## monoclinic Y₃InBi₄O₁₂ (space group P2₁/c), 300 K
ML-r2SCAN results
wavenumber below which vibrational modes carry 50% of the heat current: 41 cm^-1

## Er(IO3)3 (space group P21/c), at 300 K
ML-r2SCAN results
wavenumber below which vibrational modes carry 50% of the heat current: 35 cm^-1

## rhombohedral Mg₂ZnTeO₆ (space group R3), 300 K
ML-r2SCAN results
wavenumber below which vibrational modes carry 50% of the heat current: 69 cm^-1

## Ba4ZnGa2S6F4 (space group Cmce), at 300 K
ML-r2SCAN results
wavenumber below which vibrational modes carry 50% of the heat current: 35 cm^-1

## trigonal MgRuF₆ (space group P3̄1c), 300 K
ML-r2SCAN results
wavenumber below which vibrational modes carry 50% of the heat current: 62 cm^-1

## tetragonal Cd₃MnFe₈O₁₆ (space group P4̄m2), 300 K
ML-r²SCAN+U results
wavenumber below which vibrational modes carry 50% of the heat current: 55 cm^-1

## sinoite (disilicon dinitride oxide), 300 K
ML-r2SCAN results
wavenumber below which vibrational modes carry 50% of the heat current: 121 cm^-1

## orthorhombic HgZn₂Si₃As₆ (space group Pna2₁), 300 K
ML-r2SCAN results
wavenumber below which vibrational modes carry 50% of the heat current: 31 cm^-1

## tetragonal ordered Mg₀.₅Zn₀.₅Te (space group I4̄2d), 300 K
ML-r²SCAN+rVV10 results
wavenumber below which vibrational modes carry 50% of the heat current: 30 cm^-1

## triclinic LiSnO(AsO₄) (space group P1̄), 300 K
ML-r²SCAN+U results
wavenumber below which vibrational modes carry 50% of the heat current: 57 cm^-1

## orthorhombic In₂Fe₂S₅ (space group Cmc2₁), 300 K
ML-r2SCAN results
wavenumber below which vibrational modes carry 50% of the heat current: 35 cm^-1

## trigonal ZrMgIrO₆ (space group P3̄1c), 300 K
ML-r2SCAN results
wavenumber below which vibrational modes carry 50% of the heat current: 65 cm^-1

## trigonal YCuZnAs₂ (space group P3m1), 300 K
ML-r2SCAN results
wavenumber below which vibrational modes carry 50% of the heat current: 47 cm^-1

## monoclinic La(SeO₃)Cl (space group Cm), 300 K
ML-r2SCAN results
wavenumber below which vibrational modes carry 50% of the heat current: 39 cm^-1

## CoRh2O4 (space group Fd-3m), at 300 K
ML-r²SCAN+U results
wavenumber below which vibrational modes carry 50% of the heat current: 86 cm^-1

## Sr7TiN6 (space group Pbcn), at 300 K
ML-r2SCAN results
wavenumber below which vibrational modes carry 50% of the heat current: 43 cm^-1

## orthorhombic Sr₇La₃Mn₃Fe₅O₂₅ (space group Imma), 300 K
ML-r²SCAN+U results
wavenumber below which vibrational modes carry 50% of the heat current: 73 cm^-1

## monoclinic InPO₃ (space group C2/m), 300 K
ML-r2SCAN results
wavenumber below which vibrational modes carry 50% of the heat current: 74 cm^-1

## Ca2As2O7 (space group P-4m2), at 300 K
ML-r2SCAN results
wavenumber below which vibrational modes carry 50% of the heat current: 69 cm^-1

## LiV3O8 (space group P21/m), at 300 K
ML-r2SCAN results
wavenumber below which vibrational modes carry 50% of the heat current: 66 cm^-1

## Nb2Co2GaSb (space group I-42d), at 300 K
ML-r2SCAN results
wavenumber below which vibrational modes carry 50% of the heat current: 88 cm^-1

## AgZn2GaS4 (space group I-42m), at 300 K
ML-r²SCAN+rVV10 results
wavenumber below which vibrational modes carry 50% of the heat current: 34 cm^-1

## monoclinic Li₂CrP₂O₇ (space group P2₁), 300 K
ML-r²SCAN+U results
wavenumber below which vibrational modes carry 50% of the heat current: 57 cm^-1

## Cu4AgTeP2O9 (space group P3m1), at 300 K
ML-r2SCAN results
wavenumber below which vibrational modes carry 50% of the heat current: 46 cm^-1

## monoclinic BaSrAcF₇ (space group P2₁), 300 K
ML-r2SCAN results
wavenumber below which vibrational modes carry 50% of the heat current: 35 cm^-1

## monoclinic Nb₂Zn₃As₄F₃₆ (space group Pm), 300 K
ML-r²SCAN+rVV10 results
wavenumber below which vibrational modes carry 50% of the heat current: 33 cm^-1

## PbFe3(PO4)(SeO4)(OH)6 (space group R3m), at 300 K
ML-r²SCAN+U results
wavenumber below which vibrational modes carry 50% of the heat current: 74 cm^-1

## antiperovskite K₃OI, 300 K
ML-r²SCAN+rVV10 results
wavenumber below which vibrational modes carry 50% of the heat current: 53 cm^-1

## orthorhombic TiHfSbO₆ (space group Imm2), 300 K
ML-r2SCAN results
wavenumber below which vibrational modes carry 50% of the heat current: 64 cm^-1

## monoclinic In₂Fe₃Ni₄As₃O₁₈ (space group Pm), 300 K
ML-r²SCAN+U results
wavenumber below which vibrational modes carry 50% of the heat current: 59 cm^-1

## LiAlMnS4 (space group I-4), at 300 K
ML-r2SCAN results
wavenumber below which vibrational modes carry 50% of the heat current: 53 cm^-1

## monoclinic Ag₂CuF₄ (space group P2₁/c), 300 K
ML-r2SCAN results
wavenumber below which vibrational modes carry 50% of the heat current: 41 cm^-1